Estimates, from a fitted model

# ML-estimated resistivity [μΩ cm]; ML-estimated formation enthalpy [eV/atom]; ML-estimated Young's modulus [GPa]
Ta₀.₀₁V₀.₉₉N is 76 -1.1 394
Ca0.56Na0.44Fe2As2 is 300 -0.46 87
AuCo2As2 is 65 -0.19 142
Au0.4Mn0.6 is 24 -0.16 135
NaCdGe is 62 -0.14 46.3
As3Ni is 62 -0.19 141
NbSrSe₃ is 260 -1.5 57
Rh₂LuGe₂ is 47 -0.9 166
Ca3Rh4Sn3.25P9.75 is 150 -0.70 126
Ir₂BaAs₂ is 75 -0.70 120
Dy₀.₁Ho₀.₉ is 110 -0.09 64
LaRh2Ge2 is 51 -0.9 164
Ta₀.₉₅Nb₀.₀₅Fe₁.₁₇Te₃ is 340 -0.32 52
Al₈Cr₄Tb is 90 -0.26 181
Pd₀.₄Au₃.₆ is 4.1 -0.04 89
K8O is 14 -0.41 4.00